According to ML-HSE06, the (001) surface plane of monoclinic Pt₂TlS₄ (P2/m) (from the bulk band edges) has an IP of 4.9 eV.